Machine-learning estimates, not calculations

- monoclinic Ga2O3, Lu on Ga's site next to Ni on Ga's site: surrogate HSE06 binding energy when E_F lies at mid-gap 0.04 eV
- zinc-blende ZnTe, Sn_Zn-Ni_i complex: surrogate HSE06 (remark: shallow levels aren't counted) +2/0 level, VBM-referenced 0.89 eV
- sphalerite (ZnS), As_S substitutional defect and a single Cd atom replacing Zn side by side: ML-predicted HSE06 binding energy (positive if they attract) (As_S(-1) + Cd_Zn(0) → As_S–Cd_Zn(-1)) 0.05 eV
- hexagonal La2O3, Sr on La's site next to interstitial Na: ML-HSE06 (remark: shallow levels aren't counted) energy of the +1/0 transition above the valence band top 0.44 eV
- CoSi2, Ni(Co) diffusing via V(Co), fluorite-type: ML-r2SCAN migration energy 2.63 eV
- wurtzite AlN, Te(i)^0: ML-HSE06 diffusion barrier 1.42 eV
- zinc-blende GaSb, nearest-neighbor pair of a H_i interstitial and scandium on the gallium site: ML-predicted HSE06 binding energy of the -1 complex 0.27 eV
- diamond, complex of the Si-on-C substitution and interstitial C at nearest-neighbour separation: estimated HSE06 pair binding energy for a Fermi level at the conduction band's bottom 2.79 eV
- ferroelectric orthorhombic HfO2, substitutional B on the Hf site next to Mg at a site normally held by Hf: ML-predicted HSE06 binding energy (positive if they attract) (between neutral defects) 1.63 eV
- 4H-SiC, P on Si's site next to a vacancy of C: ML-estimated HSE06 (remark: shallow levels aren't counted) 0/-1 ionization level above the VBM 2.29 eV
- zinc-blende SiGe, complex of a Sb atom occupying a Si site and a H interstitial, an ordered alloy: ML-HSE06 (remark: shallow levels aren't counted) location of ε(+2/0) above the valence band edge 0.06 eV
- alpha-quartz silicon(IV) oxide, defect pair of a vanadium interstitial and a substitutional As impurity at the Si site: ML-HSE06 (remark: shallow levels aren't counted) transition level above valence band (+2/+1) 1.59 eV
- wurtzite BeO, Hf on Be's site next to a vacancy of O: ML-predicted HSE06 binding energy of the complex formed via Hf_Be(-1) + v_O(-2) → Hf_Be–v_O(-3) 5.94 eV
- MoS2 in P63/mmc, interstitial Te in charge state 0, bulk 2H: ML-r2SCAN migration barrier 0.95 eV
- WSe2, Cu_int(+1), bulk 2H: estimated r2SCAN hopping barrier for long-range diffusion 0.63 eV
- NiSi in Pnma, Bi migration by the vacancy mechanism, orthorhombic, on Ni's site, paired with a vacancy of Ni: ML-r2SCAN kinetic barrier to long-range diffusion 2.51 eV